Output of a DFT surrogate for real and hypothetical materials (not simulated directly)

Crystal, Space group, Case, Method, Remark, Result
"Sr0.5Pb0.5Zr0.5Hf0.5O3–SrHfO3 heterointerface, pseudomorphic on SrTiO3(001)", -, -, an ML model of a dielectric-dependent hybrid + SOC, this method failed a lab check, conduction band offset (SrHfO3 relative to Sr0.5Pb0.5Zr0.5Hf0.5O3) 1.07 eV
Ga2InY3O9, Pnma, -, "ML-r²SCAN+rVV10, averaged at 300 K", -, mean hole effective mass mh* 2.75 mₑ
BiMnLaF, P4/nmm, "(0 0 1) surface, from the bulk band edges", ML-r²SCAN+rVV10, -, E_vac − E_VBM 4.00 eV
Ti3Sr6GeO14, P4_122, "(1 1 1) surface, from the bulk band edges", ML-hybrid DFT (HSE06), -, E_vac − E_VBM 5.65 eV
Sn3CdCr2Be18Te28, Fd-3m, -, ML-r²SCAN+rVV10, without LO-TO splitting, highest optical phonon frequency at Γ 533 cm^-1
LaBr3(10-10) deposited on ScPtSb(110), -, -, ML-r²SCAN+rVV10, this method failed a lab check, work of separation W_sep 0.50 J m-2
"crystalline Zr3TiN4 on a ZrO2 substrate, with 7 interfacial O atoms per nm²", -, -, ML-DFT (r2SCAN), a learned potential made the glass; this method failed a lab check, effective workfunction Φ_eff 4.39 eV
AgPd, I4_1/amd, -, ML-DFT (r2SCAN), -, intrinsic resistivity at 300 K 2.87 μΩ-cm
AuZnLaY, F-43m, "neutral vacancy on the La sublattice (V_La), at the La-rich extreme", ML-DFT (r2SCAN), -, E_form 1.81 eV
Pu2NaCs3S6, C2/m, -, ML-r²SCAN+rVV10, -, effective mass of electrons 14.8 mₑ
TaMo5C5, C2/m, (0 1 0) surface, ML-RPBE, -, RPBE ΔE_ads(*H) -0.30 eV
amorphous Al37As34La29 oxynitride with 29% N, -, -, ML-hybrid DFT (HSE06), a learned potential made the glass, predicted band gap (tail states included) 3.86 eV
ScTaO4, Pnc2, -, ML-DFT (r2SCAN), without LO-TO splitting, highest optical phonon frequency at Γ 838 cm^-1
amorphous Y73Si27 oxide, -, -, ML-r²SCAN with HSE06's shift, a learned potential made the glass; this method failed a lab check, predicted Tauc bandgap Eg 5.76 eV
Au2SiS3, R-3, -, ML-r²SCAN+rVV10, without LO-TO splitting, highest optical phonon frequency at Γ 559 cm^-1
KCuAlP2O8, P2_1/c, -, ML-DFT (r2SCAN), -, enthalpy of formation -2.44 eV per atom
Zn5Ni2, P6_3/mmc, (0001) surface, ML-RPBE, -, RPBE ΔE_ads(*H) -0.14 eV
Li(110) on AlF3(01−12) (rhombohedral trifluoride structure), -, -, ML-r²SCAN+rVV10 with HSE06 band edges, -, n-type barrier height 2.01 eV
PdSn3/AlSb(110) Schottky junction, -, -, ML-DFT (r2SCAN), -, γ_int 0.47 J m-2
dithorium oxide phosphate, Cmce, (1 0 0) surface, ML-DFT (r2SCAN), -, E_vac − E_VBM 7.25 eV
Cd4BeS5, R3m, interstitial S, ML-hybrid DFT (HSE06), further charges may be stable, (+1/0) charge transition level above the VBM 0.54 eV
Ni(001) bonded to berlinite-type GaPO4(01−12), -, -, ML-r²SCAN+rVV10 with HSE06 band edges, -, n-type barrier height 2.49 eV
VGaBa2N4, Cmc2_1, "neutral vacancy on the N sublattice (v_N), at the N-rich extreme", ML-DFT (r2SCAN), -, E_form 2.72 eV
Au3Cu2La3, P4/mmm, -, ML-DFT (r2SCAN), -, intrinsic resistivity at 300 K 44.5 μΩ-cm
LiMnB5PbO11, P1, vacancy on the Li sublattice (V_Li), ML-DD-RSH-CAM, further charges may be stable, (0/-1) charge transition level above the VBM 1.85 eV
Cd3Rb4Br10, I4/mmm, -, ML-r²SCAN+rVV10, -, hole effective mass mh* 1.55 mₑ
CaSc5In3, P63/mcm, -, ML-DFT (r2SCAN), -, ħω_p 1.98 eV
amorphous Al0.5Ti0.5O1.27Y0.32 on GaN, -, -, ML-r²SCAN with hybrid band edges, a learned potential made the glass; this method failed a lab check, conduction band offset (Al0.5Ti0.5O1.27Y0.32 relative to GaN) 1.26 eV
C10H12Cl2CuY4O2, P-1, "Y/O site exchange, charge: 0", ML-r²SCAN+rVV10, -, energy cost of swapping two nearby atoms 7.63 eV
"melt-quenched amorphous Y–Si–Te (9 at.% Y, 5 at.% Si and 86 at.% Te)", -, -, ML-r²SCAN+rVV10, a learned potential made the glass, energy of formation ΔEf -0.08 eV per atom
NiAl(110) bonded to wurtzite-type ZnO(10−10), -, -, ML-r²SCAN+rVV10, this method failed a lab check, work of separation W_sep 1.67 J m-2
AlZnFrF6, Pnma, -, ML-DFT (r2SCAN), -, shear modulus of elasticity 28.4 GPa